Predictions of a model fitted to DFT for real and hypothetical materials:

Task: estimate the ML-r²SCAN with HSE06 band edges result for NbCrN on AlGaN2(10-10) (remark: this method failed a lab check).
Answer: n-type Schottky barrier 1.7 eV

Q: What does ML-r²SCAN with HSE06 band edges give for CrSi on In2AsP(001) (remark: this method failed a lab check)?
A: The n-type Schottky barrier is 0.0 eV.

Q: What does ML-r²SCAN with HSE06 band edges give for the MgRh/Cd₂SeTe(110) metal-semiconductor junction (remark: this method failed a lab check)?
A: The n-type Schottky barrier is -0.2 eV.

Task: estimate the ML-r²SCAN with HSE06 band edges result for the Ta₂C/Ge(110) metal-semiconductor junction (remark: this method failed a lab check).
Answer: n-type Schottky barrier 0.4 eV

Task: estimate the ML-r²SCAN with HSE06 band edges result for the TiAl₃/InAlAs₂(001) metal-semiconductor junction (remark: this method failed a lab check).
Answer: n-type Schottky barrier 0.4 eV

Q: What does ML-r²SCAN with HSE06 band edges give for the Ti₃AlC₂/CdSe(0001̄) metal-semiconductor junction (remark: this method failed a lab check)?
A: The n-type Schottky barrier is -0.1 eV.

Q: What does ML-r²SCAN with HSE06 band edges give for the Ti₂Pd₃/GaN(101̄0) metal-semiconductor junction (remark: this method failed a lab check)?
A: The n-type Schottky barrier is 0.6 eV.

Q: What does ML-r²SCAN with HSE06 band edges give for the TaIr/CdS(0001) metal-semiconductor junction (remark: this method failed a lab check)?
A: The n-type Schottky barrier is -0.1 eV.

Task: estimate the ML-r²SCAN with HSE06 band edges result for the LaGa₂/GaN(0001̄) metal-semiconductor junction (remark: this method failed a lab check).
Answer: n-type Schottky barrier 1.0 eV

Q: What does ML-r²SCAN with HSE06 band edges give for the Mg/AlGaN₂(0001) metal-semiconductor junction (remark: this method failed a lab check)?
A: The n-type Schottky barrier is 1.2 eV.

Q: What does ML-r²SCAN with HSE06 band edges give for the NiGa/Ge(001) metal-semiconductor junction (remark: this method failed a lab check)?
A: The n-type Schottky barrier is 0.6 eV.

Task: estimate the ML-r²SCAN with HSE06 band edges result for VPt2 on ZnO(000-1) (remark: this method failed a lab check).
Answer: n-type Schottky barrier 0.2 eV

Q: What does ML-r²SCAN with HSE06 band edges give for the Nb₃Pt/Ge(001) metal-semiconductor junction (remark: this method failed a lab check)?
A: The n-type Schottky barrier is 0.5 eV.

Q: What does ML-r²SCAN with HSE06 band edges give for the Hf₄CuSi₄/AlGaN₂(101̄0) metal-semiconductor junction (remark: this method failed a lab check)?
A: The n-type Schottky barrier is 1.4 eV.

Task: estimate the ML-r²SCAN with HSE06 band edges result for the Ta₂Co/4H-SiC(0001̄) metal-semiconductor junction (remark: this method failed a lab check).
Answer: n-type Schottky barrier 1.5 eV

Q: What does ML-r²SCAN with HSE06 band edges give for V3Pd on AlGaN2(10-10) (remark: this method failed a lab check)?
A: The n-type Schottky barrier is 1.6 eV.